Estimated by a model fitted to DFT

Compound & Space group & Case & Method & Complex binding energy for Mo$_\text{Hf}^{••}$ + Si$_\text{Hf}^{•}$ → (Mo$_\text{Hf}$-Si$_\text{Hf}$)$^{•••}$ (positive if bound) [eV] \\
\hline
HfO2 & Pca21 & Mo on Hf's site next to Si on Hf's site & ML-estimated HSE & 0.27 \\